Calculated results with some random noise added

## rock-salt MgO, Sc on the Mg site beside N on the O site
approximate HSE06 results
location of ε(+2/+1) above the valence band edge: 0.39 eV

## monoclinic HfO2, first-neighbour pair formed by an interstitial H atom and N at an interstitial site
approximate HSE06 results
remark: H_i–N_i can rearrange into a lower defect
+4/+3 level, VBM-referenced: 0.65 eV

## Hf0.5Zr0.5O2 in hafnia's polar orthorhombic form, with Hf and Zr in alternate (001) planes, Ta on Hf's site next to interstitial O
approximate HSE06 results
remark: the host may rearrange around Ta_Hf–O_i(-3); the host may rearrange around Ta_Hf–O_i(-4); some electrons of Ta_Hf–O_i(-4) may be the host's own
ε(-3/-4) above the valence band maximum: 5.15 eV

## α-quartz SiO2, Sn on Si's site next to interstitial Cu
approximate HSE06 results
remark: the host may rearrange around Sn_Si–Cu_i(-1)
transition level for +1/-1 relative to the VBM: 4.41 eV

## 4H-SiC, Ga substituting for Si paired with substitutional Ga on the Si sublattice
approximate HSE06 results
ε(0/-1) above the valence band maximum: -0.02 eV

## zinc-blende BN, V_N vacancy
approximate HSE06 results
remark: v_N can rearrange into a lower defect
transition level above valence band (+3/+2): 0.31 eV

## β-Ga2O3, Sn_Ga-V_O complex
approximate HSE06 results
remark: Sn_Ga–v_O(+3) has rearranged away from the named sites
thermodynamic charge transition level (+3/+1) from the valence band: 2.47 eV

## rhombohedral LaAlO3, H at an interstitial site directly beside the N-on-O substitution
approximate HSE06 results
0/-2 charge-state transition energy above the VBM: 4.75 eV

## C [Fd-3m], B on C's site next to a vacancy of C
approximate HSE06 results
E(0/-1) − E_VBM: 2.01 eV

## hafnon, HfSiO4, 1NN complex of P on the Si sublattice with a vacancy left by a missing Si atom
approximate HSE06 results
remark: P_Si–v_Si(-3) may not be converged; P_Si–v_Si(-5) has rearranged away from the named sites; P_Si–v_Si(-5) may not be converged; P_Si–v_Si can rearrange into a lower defect
thermodynamic -3/-5 level above the valence band: 6.28 eV

## wurtzite AlN [P63mc], S_N-N_i pair
approximate HSE06 results
remark: the host may rearrange around S_N–N_i(+2)
position of the +2/+1 level above the VBM: 1.36 eV

## silicon, Sn replacing a Si atom paired with a Te atom occupying a Si site
approximate HSE06 results
+1/0 charge-state transition energy above the VBM: 0.76 eV

## β-Si3N4, one O atom in an interstitial position immediately neighbouring C at a site normally held by Si
approximate HSE06 results
remark: C_Si–O_i(+2) can rearrange into a lower defect; C_Si–O_i(0) can rearrange into a lower defect; C_Si–O_i can rearrange into a lower defect; the host may rearrange around C_Si–O_i(+2)
(+2/0) level measured from the valence band maximum: 0.25 eV